Estimates, from a fitted model

ML-estimated bulk modulus K [GPa]:
Te3Bi1.51Sb0.49: 37.4
RbVO2F2: 30.1
Mo-Ru compound Mo5Ru3: 283
yttrium difluoride (YF2): 85
SrNi4O5: 137
zirconium phosphide Zr2P: 137
AlSiMo (#63): 175
LaGe12Ru4: 131
MgHO2: 63
gadolinium rhodium antimonide GdRh2Sb2 (#129): 111
strontium scandium carbide Sr0.92Sc0.08C0.94: 44.7
scandium oxide Sc2O: 119
C2/c H2NiO5Te: 89
La3O4Br: 77
Fe2.83B0.17O4: 189
Na3Si3B: 28.3
terbium aluminum germanide TbAlGe: 82
RbHo6C3F7: 93
CeB4Pd4: 172
KCeH2Se2O9 (#14): 36.0
zinc tungsten oxide Zn2W3O8: 180
scandium gallium fluoride ScGaF6: 18.0
hafnium yttrium oxide Hf0.7Y0.3O1.925: 174
magnesium cobalt oxide Mg2.565Co0.285O4: 153
Cu2.7Rb0.3N0.98O0.05: 85
La3Ti8Mn2B2N17: 194
elemental fluorine (F): 4.01
V2Co0.94Ni0.06H4O8: 57
lanthanum gallium silicide La2Ga2Si: 71
H2Mn: 73
GaRh3: 224
bismuth gadolinium chromium oxide Bi0.1Gd0.9CrO4: 116